GaSb$_{0.75}$As$_{0.25}$/MgS$_{0.3125}$Se$_{0.4375}$Te$_{0.25}$ interface, pseudomorphic on In$_{0.25}$Ga$_{0.75}$As(001); ML-HSE06 + SOC (remark: this method failed a lab check); E$_v$(GaAs$_{0.25}$Sb$_{0.75}$) - E$_v$(MgS$_{0.3125}$Se$_{0.4375}$Te$_{0.25}$): 1.91 eV
Al$_{0.625}$Ga$_{0.375}$As$_{0.1875}$P$_{0.8125}$/In$_{0.3125}$Ga$_{0.6875}$As$_{0.5}$P$_{0.5}$ interface, pseudomorphic on AlAs$_{0.375}$P$_{0.625}$(001); ML-HSE06 + SOC (remark: this method failed a lab check); E$_v$(Al$_{0.625}$Ga$_{0.375}$As$_{0.1875}$P$_{0.8125}$) - E$_v$(In$_{0.3125}$Ga$_{0.6875}$As$_{0.5}$P$_{0.5}$): -0.64 eV
Ge$_{0.96875}$Si$_{0.03125}$/Sn$_{0.0625}$Si$_{0.9375}$ interface, pseudomorphic on ZnSe(001); ML-HSE06 + SOC (remark: this method failed a lab check); E$_v$(Si$_{0.03125}$Ge$_{0.96875}$) - E$_v$(Si$_{0.9375}$Sn$_{0.0625}$): 0.53 eV
Cd$_{0.375}$Zn$_{0.625}$Se/AlAs interface, pseudomorphic on Ge(110); ML-HSE06 + SOC (remark: this method failed a lab check); E$_v$(Zn$_{0.625}$Cd$_{0.375}$Se) - E$_v$(AlAs): -0.34 eV
Ga$_{0.4375}$In$_{0.5625}$As/MgTe$_{0.6875}$Se$_{0.3125}$ interface, pseudomorphic on InSb(110); ML-HSE06 + SOC (remark: this method failed a lab check); E$_v$(In$_{0.5625}$Ga$_{0.4375}$As) - E$_v$(MgSe$_{0.3125}$Te$_{0.6875}$): 1.13 eV
In$_{0.5}$Al$_{0.3125}$Ga$_{0.1875}$As/In$_{0.9375}$Ga$_{0.0625}$As$_{0.5}$P$_{0.5}$ interface, pseudomorphic on InP(110); ML-HSE06 + SOC (remark: this method failed a lab check); E$_v$(In$_{0.5}$Al$_{0.3125}$Ga$_{0.1875}$As) - E$_v$(In$_{0.9375}$Ga$_{0.0625}$As$_{0.5}$P$_{0.5}$): -0.04 eV
Al$_{0.0625}$In$_{0.9375}$As/AlSb$_{0.625}$As$_{0.375}$ interface, pseudomorphic on GaSb(001); ML-HSE06 + SOC (remark: this method failed a lab check); E$_v$(In$_{0.9375}$Al$_{0.0625}$As) - E$_v$(AlAs$_{0.375}$Sb$_{0.625}$): -0.09 eV
In0.5625Al0.25Ga0.1875As/In0.75Ga0.25As0.875P0.125 on InP(001); ML-HSE06 + SOC (remark: this method failed a lab check); E$_v$(In$_{0.5625}$Al$_{0.25}$Ga$_{0.1875}$As) - E$_v$(In$_{0.75}$Ga$_{0.25}$As$_{0.875}$P$_{0.125}$): -0.13 eV